Estimated by a model fitted to DFT

[ML-HSE06] hafnon (HfSiO4), (B(Hf)–In(Si)) defect complex: binding energy (positive if they attract) (B_Hf(-3) + In_Si(-1) → B_Hf–In_Si(-4)) = -0.04 eV
[surrogate HSE06] sapphire (Al2O3), (In(Al)–Te(O)) defect complex: binding energy (positive if they attract) (In_Al(0) + Te_O(+2) → In_Al–Te_O(+2)) = 0.56 eV
[ML-HSE06] monoclinic HfO2 in P21/c, (Br(O)–Y(Hf)) defect complex: binding energy (positive if they attract) (Br_O(0) + Y_Hf(-1) → Br_O–Y_Hf(-1)) = 0.4 eV
[ML-estimated HSE06] 2H-WS2 in P63/mmc, (Mn(W)–W(i)) defect complex: binding energy (positive if they attract) (between neutral defects) = 1.6 eV
[surrogate HSE06] h-BN in P63/mmc, La on B's site next to interstitial Li: binding energy (positive if they attract) (La_B(+1) + Li_i(+1) → La_B–Li_i(+2)) = 0.35 eV
[ML-predicted HSE06] HfZrO4 in Pc, Si on Hf's site next to interstitial F, an ordered alloy: binding energy (positive if they attract) (Si_Hf(-2) + F_i(-1) → Si_Hf–F_i(-3)) = 0.29 eV
[ML-HSE06] rutile SnO2 in P42/mnm, Ga on Sn's site next to interstitial Fe: binding energy (positive if they attract) (between neutral defects) = 2.92 eV
[ML-estimated HSE06] 2H-MoS2 in P63/mmc, (Ba(Mo)–Li(i)) defect complex: binding energy (positive if they attract) (between neutral defects) = 1.67 eV
[ML-estimated HSE06] Ge, (S(Ge)–Ni(i)) defect complex: binding energy (positive if they attract) (between neutral defects) = 0.46 eV
[estimated HSE06] AlN, (Ca(Al)–C(i)) defect complex: binding energy (positive if they attract) (Ca_Al(-1) + C_i(+2) → Ca_Al–C_i(+1)) = 1.72 eV
[ML-estimated HSE06] beta-Ga2O3, (Sc(Ga)–V(Ga)) defect complex: binding energy (positive if they attract) (Sc_Ga(0) + v_Ga(+1) → Sc_Ga–v_Ga(+1)) = -0.49 eV
[surrogate HSE06] wurtzite BeO in P63mc, C on O's site next to interstitial H: binding energy (positive if they attract) (Fermi level at the conduction band's bottom) = -0.8 eV